Estimated by a model fitted to DFT

According to ML-HSE06, C on Ga's site next to interstitial O in wurtzite GaN (P63mc) (remark: shallow levels aren't counted) has an ε(+1/-1) − E_v of 2.1 eV.

According to ML-HSE06, a vacancy of O next to interstitial Be in α-quartz SiO2 (P3221) (remark: shallow levels aren't counted) has an ε(+2/+1) − E_v of 4.06 eV.

According to estimated HSE06, the vacancy-fluorine pair (Vac_As–F_As) in zinc-blende gallium arsenide (remark: shallow levels aren't counted) has an ε(+1/0) − E_v of 0.88 eV.

At the ML-HSE06 level, the gallium-calcium pair (Ga_Ge–Ca_Ge) in alpha-quartz germanium dioxide (remark: shallow levels aren't counted) shows an ε(0/-1) − E_v of 1.97 eV.

According to estimated HSE06, the vacancy-lanthanum pair (Vac_Hf–La_Hf) in m-hafnium oxide (remark: shallow levels aren't counted) has an ε(-1/-3) − E_v of 2.14 eV.

At the ML-HSE06 level, F on C's site next to Sn on Si's site in 4H-SiC (P63mc) (remark: shallow levels aren't counted) shows an ε(+3/+1) − E_v of 0.82 eV.

According to ML-predicted HSE06, the tungsten-scandium pair (W_Sn–Sc_Sn) in rutile tin dioxide (P4_2/mnm) (remark: shallow levels aren't counted) has an ε(+2/+1) − E_v of 0.02 eV.

According to estimated HSE06, the nickel-manganese pair (Ni_i–Mn_i) in diamond cubic silicon (Fd-3m) (remark: shallow levels aren't counted) has an ε(+1/0) − E_v of 0.94 eV.